| compound | symmetry | method | e⁻ polaron eff. mass [m0] |
|---|---|---|---|
| tetragonal Rb₂BiSi₄O₁₀F | I4/m | ML-r2SCAN | 3.0 |
| tetragonal KNaHoTaO₅ | P4/nmm | ML-r2SCAN | 1.8 |
| rhombohedral TlNdSe₂ | R3̄m | ML-r²SCAN+rVV10 and r²SCAN | 1.4 |
| monoclinic TbTaO₄ | C2/c | ML-r2SCAN | 3.8 |